VTe$_2$/1L WSSe (Se side down) junction
functional: ML-r2SCAN+rVV10
work of adhesion W$_{adh}$ for rigid separation: 0.29 J m⁻²

Nb$_2$CS$_2$/1L SnSe junction
functional: ML-r2SCAN+rVV10
work of adhesion W$_{adh}$ for rigid separation: 0.43 J m⁻²